Estimated by a model fitted to DFT

compound	space group	system	theory	remark	result
GaP (gallium(III) phosphide)	-	Cu_{Ga}-Ga_{P}	ML-predicted HSE06 hybrid DFT	shallow levels aren't counted	transition level ε(−2/−3) measured from the VBM 1.99 eV
BN	F-43m	Ca on B's site next to Sn on B's site	surrogate HSE06 hybrid DFT	-	association energy for Fermi energy at the valence band edge (> 0 is attractive) 0.27 eV
θ-aluminum oxide	-	P diffusing interstitially, +3 charge state	estimated r2SCAN meta-GGA	-	migration barrier 1.86 eV
2H-tungsten disulphide	P6_3/mmc	Ge_{W}-In_{W}	estimated HSE06 hybrid DFT	shallow levels aren't counted	transition level ε(−1/−2) measured from the VBM 0.5 eV
monoclinic hafnia	P2_1/c	In_{Hf}-C_{i}	ML-predicted HSE06 hybrid DFT	-	association energy for In_{Hf}′ + C_{i}′′′ → (In_{Hf}–C_{i})′′′′ (> 0 is attractive) -0.39 eV
GaN (gallium(III) nitride)	-	Vac_{N}-F_{i}	ML-HSE06 hybrid DFT	-	association energy for Vac_{N}^{•} + F_{i}′ → (Vac_{N}–F_{i})^{×} (> 0 is attractive) 1.72 eV
Ge (germanium)	-	Cu_{i}-Ge_{i}	ML-HSE06 hybrid DFT	-	association energy for neutral defects (> 0 is attractive) 0.56 eV
4H-silicon carbide	P6_3mc	Cl_{C}-Ni_{i}	ML-predicted HSE06 hybrid DFT	-	association energy for Fermi energy at mid-gap (> 0 is attractive) 0.7 eV
HfZrO4	Pc	Cd on Hf's site next to interstitial Mn, an ordered alloy	surrogate HSE06 hybrid DFT	-	association energy for Fermi energy at mid-gap (> 0 is attractive) 1.45 eV
C (carbon)	Fd-3m	Zn_{C}-H_{i}	estimated HSE06 hybrid DFT	shallow levels aren't counted	transition level ε(+1/0) measured from the VBM 0.71 eV
beta-gallium(III) oxide	C2/m	B_{Ga}-Zn_{Ga}	ML-HSE06 hybrid DFT	-	association energy for B_{Ga}^{×} + Zn_{Ga}′ → (B_{Ga}–Zn_{Ga})′ (> 0 is attractive) 0.17 eV
tetragonal zirconium dioxide	-	Au diffusing interstitially, +1 charge state	estimated r2SCAN meta-GGA	-	migration barrier 1.5 eV
GaSb (gallium antimonide)	-	Al_{Ga}-C_{Sb}	ML-HSE06 hybrid DFT	-	association energy for Fermi energy at the valence band edge (> 0 is attractive) 0.12 eV
GaAs (gallium(III) arsenide)	-	H_{i}-Li_{i}	ML-predicted HSE06 hybrid DFT	shallow levels aren't counted	transition level ε(+2/0) measured from the VBM 0.39 eV
InGaZnO4 (IGZO)	P2/m	Te_{O}-F_{i}, chemically ordered alloy	surrogate HSE06 hybrid DFT	-	association energy for Te_{O}^{••••} + F_{i}^{×} → (Te_{O}–F_{i})^{••••} (> 0 is attractive) 1.9 eV
AlN (aluminum nitride)	-	La_{Al}-Li_{i}	surrogate HSE06 hybrid DFT	-	association energy for Fermi energy at the conduction band edge (> 0 is attractive) 0.77 eV
Si (silicon)	-	P_{Si}-H_{i}	ML-HSE06 hybrid DFT	-	association energy for neutral defects (> 0 is attractive) 1.45 eV
CuAu-type In0.5Ga0.5As	-	N_{As}-Zr_{Ga}, chemically ordered alloy	ML-HSE06 hybrid DFT	shallow levels aren't counted	transition level ε(+1/−1) measured from the VBM 0.6 eV
zircon-type hafnium orthosilicate	-	Cu_{Si}-Fe_{Hf}	ML-predicted HSE06 hybrid DFT	-	association energy for Cu_{Si}^{×} + Fe_{Hf}′ → (Cu_{Si}–Fe_{Hf})′ (> 0 is attractive) 0.84 eV
InP (indium(III) phosphide)	-	Ge diffusing interstitially, neutral	ML-r2SCAN meta-GGA	-	migration barrier 0.81 eV
bixbyite indium(III) oxide	Ia-3	Sc_{In}-Vac_{O}	estimated HSE06 hybrid DFT	-	association energy for Sc_{In}^{×} + Vac_{O}^{••} → (Sc_{In}–Vac_{O})^{••} (> 0 is attractive) 0.07 eV
beta-Si3N4	P63/m	P on Si's site next to Sn on Si's site	ML-HSE06 hybrid DFT	-	association energy for Fermi energy at the valence band edge (> 0 is attractive) 0.14 eV
low quartz (silicon dioxide)	-	Li_{Si}-N_{O}	ML-HSE06 hybrid DFT	-	association energy for Fermi energy at mid-gap (> 0 is attractive) 2.08 eV
cuprite (copper(I) oxide)	-	S_{O}-Cr_{i}	ML-estimated HSE06 hybrid DFT	-	association energy for S_{O}^{×} + Cr_{i}^{••} → (S_{O}–Cr_{i})^{••} (> 0 is attractive) 0.07 eV
anatase titania	-	Au diffusing interstitially, +2 charge state	ML-r2SCAN meta-GGA	-	migration barrier 1.38 eV
zinc blende Si0.5Ge0.5	-	Au_{Ge}-B_{Ge}, chemically ordered alloy	ML-estimated HSE06 hybrid DFT	-	association energy for neutral defects (> 0 is attractive) 0.29 eV
zinc blende ZnS	-	Fe_{Zn}-Ni_{i}	surrogate HSE06 hybrid DFT	-	association energy for Fe_{Zn}^{×} + Ni_{i}^{×} → (Fe_{Zn}–Ni_{i})^{×} (> 0 is attractive) 0.35 eV